Machine-learning estimates, not calculations

zinc-blende ZnS (F-43m, cubic), Zn-site Cd adjacent to Zn-site Mg / estimated HSE06 hybrid DFT / pair binding energy (Fermi energy at mid-gap, positive = bound): 0.07 eV
wurtzite aluminum nitride, Al-site Ag adjacent to N-site Te / ML-HSE06 hybrid DFT / pair binding energy ((Ag_Al-Te_N) (q = +2) formed from Ag_Al (q = 0) + Te_N (q = +2), positive = bound): 2.72 eV
diamond cubic Si (Fd-3m), Au on Si's site next to Zn on Si's site / ML-estimated HSE06 hybrid DFT / pair binding energy ((Au_Si-Zn_Si) (q = -1) formed from Au_Si (q = 0) + Zn_Si (q = -1), positive = bound): 1.61 eV
cubic diamond (carbon), Cu in an interstitial position adjacent to Li in an interstitial position / surrogate HSE06 hybrid DFT / pair binding energy ((Cu_i-Li_i) (q = 0) formed from Cu_i (q = 0) + Li_i (q = 0), positive = bound): 3.08 eV